Machine-learning estimates for real and hypothetical materials (not first-principles results):

rhombohedral YBi₃S₆ (No. 148), interchange of one Bi atom and one Y atom, charge: 0 / ML-r2SCAN+rVV10 / energy required to interchange two atoms on nearby lattice sites: 0.12 eV
monoclinic Au₄SnCd₁₄ (No. 8), interchange of one Cd atom and one Au atom, charge: 0 / ML-r²SCAN / energy required to interchange two atoms on nearby lattice sites: 0.01 eV
orthorhombic WLaSbO₆ (No. 29), interchange of one W atom and one Sb atom, charge: 0 / ML-r2SCAN+U / energy required to interchange two atoms on nearby lattice sites: 2.85 eV
triclinic Al₁₂MgTh₃B₂C₁₄ (No. 2), interchange of one C atom and one B atom, charge: 0 / ML-r²SCAN / energy required to interchange two atoms on nearby lattice sites: 1.37 eV
cubic Nb₃As (No. 223), interchange of one Nb atom and one As atom, charge: 0 / ML-r²SCAN / energy required to interchange two atoms on nearby lattice sites: 2.49 eV
monoclinic BiY₆P₃Se₂ (No. 12), interchange of one Y atom and one P atom, charge: 0 / ML-r²SCAN / energy required to interchange two atoms on nearby lattice sites: 6.85 eV
trigonal In₃Te₂Se (No. 164), interchange of one In atom and one Te atom, charge: 0 / ML-r2SCAN+rVV10 / energy required to interchange two atoms on nearby lattice sites: 1.23 eV
orthorhombic Zn₃PdY₂ (No. 25), interchange of one Pd atom and one Zn atom, charge: 0 / ML-r²SCAN / energy required to interchange two atoms on nearby lattice sites: 0.26 eV